A fitted model's guesses for known or invented materials (not simulated directly):

Crystal	Space group	Method	Formation energy E_f calculated with spin–orbit coupling (SOC) [eV per atom]
Y3Nb6Ir3O7	P4mm	ML-r2SCAN	-2.16
CaHf4S8	R-3m	ML-r2SCAN	-1.91